Rough figures, taken from calculations and perturbed at random.

Approximate r2SCAN meta-GGA binding energy between a solute atom and a vacancy (positive if favourable) for vacancy-assisted diffusion of substitutional Au on Al sites in aluminum: 0.15 eV.
The approximate r2SCAN meta-GGA prediction for the three-dimensional diffusion barrier (upper limit) of vacancy-assisted diffusion of substitutional Zn on Co sites in hcp cobalt is 0.81 eV.
Q: What is the approximate HSE06 hybrid DFT pair binding energy for neutral pair from neutral constituents (positive = bound) for the vacancy–vacancy complex (v_O–v_O) in beta-gallium oxide? A: -0.15 eV.
Result for Ga on Mg's site next to Li on Mg's site in MgO (Fm-3m), approximate HSE06 hybrid DFT level, (0/-2) defect level below the bottom of the conduction band: 0.0 eV.
What does approximate HSE06 hybrid DFT give for the pair binding energy for neutral pair from neutral constituents (positive = bound) of the Al–F complex (Al_Si–F_O) in hafnon (hafnium silicate)? about 7.0 eV.
The short answer is that the approximate HSE06 hybrid DFT pair binding energy for neutral pair from neutral constituents (positive = bound) for the Hf–H complex (Hf_Y–Hᵢ) in cubic yttrium oxide is about 3.71 eV.
